A fitted model's guesses for real and hypothetical materials (not calculations)

Calculations on the (100) surface of Sc3SiB5 [Amm2] with ML-DFT (r2SCAN) yield a surface formation energy of 2.32 J m⁻².
Calculations on a (021)-oriented surface of Lu2Nb4Ga3Ge3 [No. 63] with ML-DFT (r2SCAN) yield a surface formation energy of 1.82 J m⁻².
With ML-r²SCAN+rVV10, we obtain for a (010)-oriented surface of Na2GeAs2 [No. 72] a surface formation energy of 0.37 J m⁻².
Calculations on the (010) surface of Sm3Ir2Ge2 [Cmcm] with ML-DFT (r2SCAN) yield a surface formation energy of 1.00 J m⁻².
Calculations on a (30-38)-oriented surface of Y2PdAs2 [No. 194] with ML-DFT (r2SCAN) yield a surface formation energy of 1.15 J m⁻².
Calculations on the (100) surface of Cd2SnO4 [Pnma] with ML-DFT (r2SCAN) yield a surface formation energy of 0.75 J m⁻².
Calculations on a (211)-oriented surface of LaCd7 [No. 225] with ML-DFT (r2SCAN) yield a surface formation energy of 0.71 J m⁻².
Calculations on a (10-11)-oriented surface of NaTaRuO5 [No. 166] with ML-DFT (r2SCAN) yield a surface formation energy of 1.07 J m⁻².